ML-r2SCAN+D3 gives a-SiAsTeSe (atomic ratio Si:As:Te:Se = 2:13:7:78) (remark: a learned potential made the glass) a formation energy of 0.04 eV/atom.